Values estimated by a neural network for materials that may not exist:

According to ML-r²SCAN+rVV10, Na2Y2CuHg2 [I4/mmm] has a predicted bandgap of 0.00 eV.